Surrogate-model predictions

At the ML-r2SCAN+rVV10 level, Bi2TeO5(100) [Aem2] with a Ca2ZnN2(001) [I4/mmm] overlayer shows an interfacial work of separation of 0.69 J/m^2. At the ML-r2SCAN+rVV10 level, FePt(101) [P4/mmm] with a Ru(0001) [P63/mmc] overlayer shows an interfacial work of separation of 4.97 J/m^2. According to ML-r2SCAN+rVV10, P-3m1 Zr5Te6(10-10) on I4/mmm TiAl3(101) has an interfacial work of separation of 1.85 J/m^2. At the ML-r2SCAN+rVV10 level, ErAs(100) [Fm-3m] with a Zr5Si3(10-10) [P63/mcm] overlayer shows an interfacial work of separation of 2.3 J/m^2.